Approximate values from a learned model for materials that may not exist (not simulated directly)

Compound  Space group  System  Method  Remark  Result
BaCrPdF6  P3m1  Ba_{Cr} defect, under the most favorable growth conditions for the defect  ML-r2SCAN with HSE06 band edges  further charges may be stable  energy of defect formation with the Fermi level at the gap centre 3.6 eV
B4O5S  P1  -  ML-r2SCAN+rVV10  -  predicted band gap 4.8 eV
monolayer SnS on Hf(0001)  -  -  ML-r2SCAN+rVV10  -  unrelaxed separation energy per unit area 4.5 J/m^2
Mn13Cd4Si2W3C6  P321  (10-10) surface  ML-r2SCAN meta-GGA  -  electron work function 4.3 eV
Cs4IrRu7O24  I4mm  -  ML-r2SCAN meta-GGA  -  predicted band gap 0.0 eV
Tl2TeSeS  Cc  -  ML-r2SCAN+rVV10  -  predicted band gap 0.7 eV
LiCaGe3Bi5Te12  P6_3mc  -  ML-r2SCAN meta-GGA  -  low-frequency dielectric constant 96
junction between Ba0.5Pb0.5Zr0.25Ti0.75O3 and PbZr0.5Ti0.5O3 (substrate: GdScO3(001))  -  -  an ML model of a dielectric-dependent hybrid+SOC  this method failed a lab check  valence band discontinuity ΔEv (positive if higher in the first layer) -0.3 eV
Sr3Be9Re3Si4Pt4  Amm2  -  ML-r2SCAN meta-GGA  -  Drude plasma frequency 2.7 eV
trigonal Co2AlSi2(01-11)/hexagonal SrCuAs(11-20), coincidence cell 4  -  -  ML-r2SCAN+rVV10 with HSE06 band edges  this method failed a lab check  n-type barrier height 0.4 eV
hexagonal ZnO(10-10) covered by α-Ga(111)  -  -  ML-r2SCAN+rVV10  this method failed a lab check  work of separation W_sep 1.4 J/m^2
Ca7BrSi4O17F  Pc  V_{Ca} defect, under the most favorable growth conditions for the defect  ML-r2SCAN with HSE06 band edges  further charges may be stable  energy of defect formation with the Fermi level at the gap centre 1.0 eV
C24H16N2  Cm  neutral H vacancy, H-rich  ML-r2SCAN meta-GGA  -  energy of formation 1.9 eV
zinc metasilicate  P2_1  -  ML-r2SCAN meta-GGA  -  average linear thermal expansion coefficient at 300 K 5 ppm/°C
EuMgMn2P2H2  Pmma  -  ML-HSE06 hybrid DFT  -  predicted band gap 1.0 eV
Ca2SrAs2  I4/mmm  (001) surface, from the bulk band edges  ML-r2SCAN meta-GGA  -  ionization potential (IP) 2.8 eV
MgNi2As  Cmcm  -  ML-r2SCAN meta-GGA  -  predicted band gap 0.0 eV
TaAl2Si  I4/mmm  (105) surface  ML-r2SCAN meta-GGA  -  specific surface energy 1.2 J/m^2
β-Al0.5In0.5GaO3/β-Al1.5Ga0.5O3 on β-Al0.75Ga1.25O3(001)  -  -  an ML model of a dielectric-dependent hybrid+SOC  this method failed a lab check  conduction band discontinuity ΔEc (positive if higher in the second layer) 1.4 eV
Re3Ta/ZrO2 gate stack  -  -  ML-r2SCAN meta-GGA  a learned potential made the glass; this method failed a lab check  effective work function (EWF) 4.1 eV
ZnGa4S7  C2  -  ML-HSE06 hybrid DFT  -  high-frequency relative permittivity 5.3
Cu3Ru  Pm-3m  neutral Ru vacancy, Ru-rich  ML-r2SCAN meta-GGA  -  energy of formation 0.7 eV
La3Zn/Al2O3 gate stack  -  -  ML-r2SCAN meta-GGA  a learned potential made the glass  unrelaxed interfacial separation energy per unit area 3.1 J/m^2
amorphous SiO2/HfO2 with a mixed-oxide dipole layer (75% Li, 25% Al)  -  -  ML-r2SCAN meta-GGA  a learned potential made the glass; this method failed a lab check; the HfO2 is largely crystalline  threshold-voltage change (ΔVTH) -0.67 V
(1 0 -1)-oriented Ca5TiO6 surface  C2/m  from the bulk band edges  ML-r2SCAN+U  -  ionization potential (IP) 2.3 eV
Ti3VGe3Pd3  Immm  -  ML-DFT-LDA  -  formation energy from the elements -0.6 eV atom⁻¹
CdSbO2F  P2_1/c  -  ML-r2SCAN+rVV10  -  formation energy from the elements -1.8 eV atom⁻¹
Y3O2F5  Pnma  (210) surface  ML-RPBE  -  RPBE-calculated adsorption energy E_ads for OH 1.4 eV
Sr solute in Ag at 550 K  -  -  ML-r2SCAN meta-GGA  -  free energy of grain boundary segregation -0.9 eV
Ta3B4 on BP(110)  -  -  ML-r2SCAN meta-GGA  -  interface energy E_int 2.3 J/m^2
Ra2CeSe4  I4/mmm  -  ML-r2SCAN+rVV10  -  formation energy from the elements -2.1 eV atom⁻¹
LaCuZnIn  F-43m  -  ML-r2SCAN meta-GGA  -  formation energy from the elements -0.3 eV atom⁻¹